Task: estimate the ML-r²SCAN result for Cs$_2$NaCoH$_6$ (P$\bar{3}$m1, #164).
Answer: hole mass 48 m_e